Output of a DFT surrogate.

When amorphous SiO2/HfO2 with an oxide layer of 75% La and 25% Yb is calculated with ML-DFT (r2SCAN) (remark: a learned potential made the glass; this method failed a lab check; the HfO2 is largely crystalline), the threshold-voltage change (ΔVTH) is -0.56 V. We ran ML-DFT (r2SCAN) on the a-SiO₂/a-HfO₂ heterostructure with a ternary oxide interlayer of 75 cation% Po and 25 cation% Mg (remark: a learned potential made the glass; this method failed a lab check; the HfO2 is largely crystalline) and found that its threshold-voltage change (ΔVTH) is -0.78 V. When the a-SiO₂/a-HfO₂ heterostructure with a ternary oxide interlayer of 50 cation% Sc and 50 cation% Te is calculated with ML-DFT (r2SCAN) (remark: a learned potential made the glass; this method failed a lab check; the HfO2 is largely crystalline), the threshold-voltage change (ΔVTH) is -0.48 V. We ran ML-DFT (r2SCAN) on amorphous SiO2/HfO2 with an oxide layer of 75% Yb and 25% Ag (remark: a learned potential made the glass; this method failed a lab check; the HfO2 is largely crystalline) and found that its threshold-voltage change (ΔVTH) is -0.59 V. When the a-SiO₂/a-HfO₂ heterostructure with a ternary oxide interlayer of 50 cation% Al and 50 cation% Pr is calculated with ML-DFT (r2SCAN) (remark: a learned potential made the glass; this method failed a lab check; the HfO2 is largely crystalline), the threshold-voltage change (ΔVTH) is -0.33 V. When the a-SiO₂/a-HfO₂ heterostructure with a ternary oxide interlayer of 75 cation% Cs and 25 cation% Ag is calculated with ML-DFT (r2SCAN) (remark: a learned potential made the glass; this method failed a lab check; the HfO2 is largely crystalline), the threshold-voltage change (ΔVTH) is -2.02 V. We ran ML-DFT (r2SCAN) on amorphous SiO2/HfO2 with an oxide layer of 50% Cs and 50% W (remark: a learned potential made the glass; this method failed a lab check; the HfO2 is largely crystalline) and found that its threshold-voltage change (ΔVTH) is -1.23 V. When amorphous SiO2/HfO2 with an oxide layer of 75% W and 25% Nb is calculated with ML-DFT (r2SCAN) (remark: a learned potential made the glass; this method failed a lab check; the HfO2 is largely crystalline), the threshold-voltage change (ΔVTH) is -0.20 V. When the a-SiO₂/a-HfO₂ heterostructure with a ternary oxide interlayer of 50 cation% Mo and 50 cation% Sc is calculated with ML-DFT (r2SCAN) (remark: a learned potential made the glass; this method failed a lab check; the HfO2 is largely crystalline), the threshold-voltage change (ΔVTH) is -0.16 V. We ran ML-DFT (r2SCAN) on the a-SiO₂/a-HfO₂ heterostructure with a ternary oxide interlayer of 75 cation% P and 25 cation% Sn (remark: a learned potential made the glass; this method failed a lab check; the HfO2 is largely crystalline) and found that its threshold-voltage change (ΔVTH) is -0.42 V. We ran ML-DFT (r2SCAN) on amorphous SiO2/HfO2 with an oxide layer of 75% Ti and 25% U (remark: a learned potential made the glass; this method failed a lab check; the HfO2 is largely crystalline) and found that its threshold-voltage change (ΔVTH) is -0.18 V. When the amorphous SiO₂/HfO₂ interface with 10.9×10¹⁴ rubidium atoms per cm² added as an oxide layer is calculated with ML-DFT (r2SCAN) (remark: a learned potential made the glass; this method failed a lab check; the HfO2 is largely crystalline), the threshold-voltage change (ΔVTH) is -2.19 V. We ran ML-DFT (r2SCAN) on the a-SiO₂/a-HfO₂ heterostructure with a ternary oxide interlayer of 75 cation% Li and 25 cation% Mo (remark: a learned potential made the glass; this method failed a lab check; the HfO2 is largely crystalline) and found that its threshold-voltage change (ΔVTH) is -0.87 V. We ran ML-DFT (r2SCAN) on the a-SiO₂/a-HfO₂ heterostructure with a ternary oxide interlayer of 75 cation% Ce and 25 cation% Ga (remark: a learned potential made the glass; this method failed a lab check; the HfO2 is largely crystalline) and found that its threshold-voltage change (ΔVTH) is -0.41 V. When amorphous SiO2/HfO2 with an oxide layer of 50% Gd and 50% Hg is calculated with ML-DFT (r2SCAN) (remark: a learned potential made the glass; this method failed a lab check; the HfO2 is largely crystalline), the threshold-voltage change (ΔVTH) is -0.69 V. When the a-SiO₂/a-HfO₂ heterostructure with a ternary oxide interlayer of 75 cation% Zr and 25 cation% Li is calculated with ML-DFT (r2SCAN) (remark: a learned potential made the glass; this method failed a lab check; the HfO2 is largely crystalline), the threshold-voltage change (ΔVTH) is -0.36 V.